# Output of a DFT surrogate for possibly hypothetical materials (not calculations)

Fm3̄m BaS(100)/F4̄3m CdS(100) heterojunction by ML-r²SCAN+rVV10 with HSE06 band edges => valence offset (film less substrate) -0.17 eV
Fm3̄m K₂Se(111)/R3̄ BaSnF₆(112̄0) heterojunction by ML-r²SCAN+rVV10 with HSE06 band edges => valence offset (film less substrate) 6.38 eV
Pm-3m CsBr(110) on P63/mmc InSe(0001) by ML-r²SCAN+rVV10 with HSE06 band edges => valence offset (film less substrate) -0.60 eV
I4̄ Cu₂ZnGeTe₄(001)/Pnna GeAsSe(001) heterojunction by ML-r²SCAN+rVV10 with HSE06 band edges => valence offset (film less substrate) 1.39 eV